W [#223], single palladium impurity atom | ML-r²SCAN | solution energy E_sol (elemental solute reference) 0.66 eV
film of AuGa₂ on GaN(10-10) | ML-r²SCAN | interface energy 1.20 J/m^2